Throughout this document, values are a machine-learned model's estimates of what the named functional would produce, not calculations or measurements. Some random noise has been added.

Our surrogate r2SCAN estimate of the segregation energy (final minus initial energy as the dopant leaves the semiconductor interior for the best interface site) for PdGe on Si(001) with substitutional bismuth at the interface (remark: an idealized interface) is -1.7 eV.
Estimated E_bind (neutral pair from neutral constituents, positive means attraction) for the Cr–H complex (Crᵢ–Hᵢ) in zinc-blende SiGe (compositionally ordered alloy) (surrogate HSE06): 1.19 eV.
For a single vanadium adatom next to fluorine substituting for Mo in monolayer MoTe2, we find the surrogate HSE06 pair stabilization energy (energy saved by combining two neutral defects into a neutral complex) to be 3.05 eV.
Property: pairing energy (neutral defects, energy released on pairing); system: a P–Mn defect pair (P<sub>Se</sub>–Mn<sub>i</sub>) in 2H-WSe<sub>2</sub> (P6<sub>3</sub>/mmc, #194); surrogate HSE06 value: about 1.7 eV.
The predicted relaxed film-substrate work of separation for Sn(100) on YF3(001) (β-YF3 type) with 10.3 atoms of hydrogen per square nanometre where the two meet (remark: not checked against measurements), using surrogate r2SCAN, is about 0.1 J m⁻².
For nitrogen at an interstitial site at the buried interface of RhGe-covered SiGe(110) (remark: an idealized interface), the segregation energy (dopant energy at the best interface site minus that inside the semiconductor) expected from surrogate r2SCAN is -2.1 eV.
[surrogate HSE06] The pairing energy (positive if bound) for neutral defects for a vacancy of N next to Ta on B's site in BN (F-43m) is 4.1 eV.
Applied to interstitial zirconium in the interfacial region of amorphous Tb2O3/Si(001) (remark: an idealized interface; a learned potential made the glass), surrogate r2SCAN gives the dopant segregation energy as about -2.9 eV.
